At the ML-r2SCAN level, Sr5LaAl2Ag4Pd (space group I-4, tetragonal) shows a mean sound speed of 1.77 km/s.
According to ML-r2SCAN+rVV10, In4Sb3P (space group I-42m) has an estimated change in band gap per unit volumetric strain of -5.55 eV.
According to ML-r2SCAN+U, CdCoLaO6 (space group P312, trigonal) has a conduction-band effective mass along c of 10.2 m_e.
At the ML-r2SCAN+rVV10 level, Rb4Ce3US8 (space group R-3m) shows an effective mass of holes in the a–b plane of 15.8 m_e.
According to ML-r2SCAN+U, Sr4Ni2O7 (space group Cmce, orthorhombic) has a crystal density of 5.45 g/cm³.
At the ML-r2SCAN+rVV10 and r2SCAN level, Mg2Cd2SiGe3P8 (space group P-1) shows a frequency of the strongest IR mode of 426 1/cm.
According to ML-r2SCAN, Sc2Al (space group Cmcm, orthorhombic) has an interband contribution to ε_2 at 1 eV of 26.5.
According to ML-r2SCAN, KZnScF6 (space group P-31c) has a maximum phonon gap width Δω_max of 32 1/cm.